Output of a DFT surrogate for known or invented materials:

Calculations on a tetragonal Cu2ZnGeS4(103)/tetragonal Zr3GeO8(103) junction, lattice match 2 with ML-r²SCAN+rVV10 with HSE06 band edges yield a band offset VBM(Cu2ZnGeS4) − VBM(Zr3GeO8) of 2.85 eV.

With ML-r²SCAN+rVV10 with HSE06 band edges, we obtain for an orthorhombic Ag2GeO3(001)/tetragonal HgCdTe2(100) [zincblende (110)] junction, lattice match 2 a band offset VBM(Ag2GeO3) − VBM(HgCdTe2) of -0.80 eV.

With ML-r²SCAN+rVV10 with HSE06 band edges, we obtain for a TiO2(100) [P42/mnm]/hexagonal K3P(0001) junction a band offset VBM(TiO2) − VBM(K3P) of -2.62 eV.

Calculations on a rhombohedral ZnSnF6(01-12)/tetragonal SnO2(110) junction with ML-r²SCAN+rVV10 with HSE06 band edges yield a band offset VBM(ZnSnF6) − VBM(SnO2) of -1.71 eV.

Calculations on Fd-3m MgAl2O4(110) on Pmc21 AlInN2(100) [wurtzite (11-20)] with ML-r²SCAN+rVV10 with HSE06 band edges yield a band offset VBM(MgAl2O4) − VBM(AlInN2) of -2.10 eV.

With ML-r²SCAN+rVV10 with HSE06 band edges, we obtain for a trigonal Nd2O2Se(0001)/tetragonal BaWO4(001) junction (remark: 4f levels left out) a band offset VBM(Nd2O2Se) − VBM(BaWO4) of 3.21 eV.

With ML-r²SCAN+rVV10 with HSE06 band edges, we obtain for R-3 CaSnO3(0001) on I41/amd BaCu2O2(001) a band offset VBM(CaSnO3) − VBM(BaCu2O2) of -2.70 eV.

Calculations on an orthorhombic BaBr2(101)/orthorhombic BaSi2O5(100) junction with ML-r²SCAN+rVV10 with HSE06 band edges yield a band offset VBM(BaBr2) − VBM(BaSi2O5) of 0.13 eV.

Calculations on I4/mmm Sr2ZnN2(001) on Fm-3m LiI(110) with ML-r²SCAN+rVV10 with HSE06 band edges yield a band offset VBM(Sr2ZnN2) − VBM(LiI) of 2.26 eV.

With ML-r²SCAN+rVV10 with HSE06 band edges, we obtain for a cubic AlP(100)/rhombohedral YOF(0001) junction a band offset VBM(AlP) − VBM(YOF) of 3.22 eV.

Calculations on a cubic LiI(110)/tetragonal CuGaSe2(101) junction, lattice match 2 with ML-r²SCAN+rVV10 with HSE06 band edges yield a band offset VBM(LiI) − VBM(CuGaSe2) of -1.31 eV.

With ML-r²SCAN+rVV10 with HSE06 band edges, we obtain for a cubic CeO2(110)/tetragonal Pb2ZrTiO6(110) [perovskite (100)] junction a band offset VBM(CeO2) − VBM(Pb2ZrTiO6) of -1.22 eV.

With ML-r²SCAN+rVV10 with HSE06 band edges, we obtain for a cubic LaN(100)/tetragonal RbN3(100) junction a band offset VBM(LaN) − VBM(RbN3) of 3.12 eV.

Calculations on a cubic BaF2(110)/rhombohedral RbLuO2(0001) junction with ML-r²SCAN+rVV10 with HSE06 band edges yield a band offset VBM(BaF2) − VBM(RbLuO2) of -5.38 eV.

Calculations on I4/mmm Sr4As2O(101) on P-3m1 Pr2O3(0001) with ML-r²SCAN+rVV10 with HSE06 band edges (remark: 4f levels left out) yield a band offset VBM(Sr4As2O) − VBM(Pr2O3) of 2.87 eV.

Calculations on a trigonal SnSe2(0001)/hexagonal GaS(0001) junction with ML-r²SCAN+rVV10 with HSE06 band edges yield a band offset VBM(SnSe2) − VBM(GaS) of -0.31 eV.